Estimates from a network trained on simulations for materials that may not exist.

cubic La2Hf2O7(110) covered by cubic CsF(110) by ML-r2SCAN+rVV10 (remark: this method failed a lab check) -> work of separation per unit area 0.69 J/m²
B1 O6 Sc1 Te1 [P2_1, no. 4] by ML-r2SCAN+rVV10 -> formation enthalpy -2.31 eV atom⁻¹
Br6 Pa1 Sr1 [C2/c, no. 15] by ML-r2SCAN+rVV10 -> conduction-band effective mass 16.9 m0
C5 Mn4 V3 [P-3m1, no. 164], vacancy-mediated Mn self-diffusion, path: the easiest by ML-r2SCAN on a learned potential's paths -> Em 2.15 eV